Learned estimates of DFT results for known or invented materials:

- C$_{16}$H$_{26}$N$_2$S$_2$ in P-1, triclinic: ML-r²SCAN+rVV10 volume per atom 8.8 Å³/atom